Neural-network predictions for possibly hypothetical materials:

Na5Y5PuNi6 (C2/m) was studied in ML-r2SCAN meta-GGA, where its magnetic moment equals 0.001 μ_B/atom.